Rough figures, taken from calculations and perturbed at random.

Here the activation energy for diffusion for diffusion of Co-site Mo via Co vacancies in hexagonal cobalt (#194, hcp) is given by approximate r²SCAN as 2.97 eV.
Entry for diffusion of Pt-site Ni via Pt vacancies in cubic platinum (#225, fcc): approximate r²SCAN activation energy for diffusion = 1.50 eV.
Note on Al migration by the vacancy mechanism in Ni (Fm-3m, fcc, on Ni's site, paired with a vacancy of Ni): activation energy for diffusion with approximate r²SCAN is about 2.91 eV.
For the activation energy for diffusion for diffusion of Ru-site Mn via Ru vacancies in hexagonal ruthenium metal (#194, hcp), the approximate r²SCAN value is 4.6 eV.
The approximate r²SCAN number for the activation energy for diffusion of diffusion of Ti-site Ni via Ti vacancies in hexagonal titanium (#194, hcp) is about 2.7 eV.
